ML-r2SCAN+rVV10 gives orthorhombic Ba4SbSe2 [Cmcm] a longitudinal sound velocity of 3.30 km s⁻¹.